A fitted model's guesses for materials that may not exist (not calculations).

amorphous In64Hf36 oxide by ML-r2SCAN+rVV10 (remark: a learned potential made the glass) -> density 7.84 g/cm³
KBr (110)/AgAlO<sub>2</sub> (10-10) interface by ML-r2SCAN+rVV10 with HSE06 band edges -> valence offset (film less substrate) -0.79 eV
carbon (C) (P6<sub>3</sub>/mmc), dilute Mn solute by ML-r2SCAN+rVV10 -> heat of solution from its element 5.04 eV
Al<sub>6</sub>Am<sub>13</sub>Ge<sub>8</sub>O (C2/m) by ML-DFT-r2SCAN -> bulk modulus 60 GPa
Mg<sub>3</sub>O<sub>8</sub>Ta<sub>2</sub> (C2/c) by ML-DFT-r2SCAN -> hole mass 5.6 m_e
In<sub>8</sub>S<sub>7</sub>Se<sub>15</sub>W<sub>7</sub> (P3), In antisite on the Se site (InSe) by ML-DFT-HSE06 (remark: further charges may be stable) -> transition level above valence band (0/-1) 0.81 eV
amorphous Ta-Zn-O (cation ratio Ta:Zn = 83:17) by ML-r2SCAN+rVV10 (remark: a learned potential made the glass) -> density 7.45 g/cm³
Lu<sub>2</sub>Mg<sub>2</sub>Pd<sub>10</sub>Si<sub>3</sub>Sm<sub>3</sub> (P3) by ML-DFT-r2SCAN -> shear modulus 40.2 GPa
Cu<sub>4</sub>Ir<sub>2</sub>MgO<sub>7</sub> (P4<sub>2</sub>/mnm) by ML-DFT-r2SCAN -> shear modulus 37.2 GPa
ZnTe (110) covered by TiRu by ML-r2SCAN with HSE06 band edges (remark: this method failed a lab check) -> electron barrier 0.93 eV
O<sub>13</sub>Sn<sub>3</sub>Th<sub>3</sub>Ti<sub>4</sub> (P321) by ML-DFT-r2SCAN -> predicted band gap 0.00 eV
body-centered cubic tantalum, dilute Cr solute by ML-DFT-r2SCAN -> heat of solution from its element 0.47 eV
MgNa<sub>2</sub>O<sub>8</sub>P<sub>2</sub>Sr(10-10) surface (P-3), from the bulk band edges by ML-DFT-r2SCAN -> ionization energy 5.90 eV
Na2MgHfTe4 (P2/m), at 300 K by ML-DFT-r2SCAN -> isotopically pure lattice thermal conductivity 1.33 W/(m K)
N-terminated diamond (111) covered by WSi<sub>2</sub> by ML-r2SCAN with HSE06 band edges (remark: this method failed a lab check) -> electron barrier 1.17 eV
S<sub>4</sub>Sn (C2/c) by ML-r2SCAN+rVV10 -> electron effective mass 0.62 electron masses
OsSi<sub>3</sub>Th (I4mm) by ML-DFT-r2SCAN -> plasma frequency 3.68 eV
Na<sub>2</sub>O<sub>4</sub>Zn<sub>3</sub> (I-43m) by ML-DFT-r2SCAN -> predicted band gap 1.52 eV
interface between Mg (0001) and CaO (001) by ML-r2SCAN+rVV10 with HSE06 band edges -> electron barrier 1.89 eV
Bi<sub>6</sub>HfO<sub>16</sub>P<sub>2</sub> (C2), Sc replacing Hf (ScHf) by ML-r2SCAN with HSE06 band edges (remark: further charges may be stable) -> transition level above valence band (0/-1) 0.76 eV
YZn (110)/GeSe (001) interface by ML-r2SCAN+rVV10 with HSE06 band edges (remark: this method failed a lab check) -> electron barrier 0.74 eV
In<sub>0.1875</sub>Ga<sub>0.8125</sub>As<sub>0.6875</sub>Sb<sub>0.3125</sub>/Hg<sub>0.25</sub>Cd<sub>0.75</sub>S<sub>0.4375</sub>Se<sub>0.5625</sub> heterojunction (substrate: InP(001)) by ML-HSE06 + spin-orbit coupling (remark: this method failed a lab check) -> electron barrier from the first layer into the second -0.48 eV
Ac<sub>3</sub>InS<sub>6</sub> (Cmc2<sub>1</sub>) by ML-DFT-r2SCAN -> formation energy -2.10 eV per atom
W3Cd on amorphous HfSiO4 by ML-DFT-r2SCAN (remark: a learned potential made the glass) -> unrelaxed work of separation 0.79 J/m²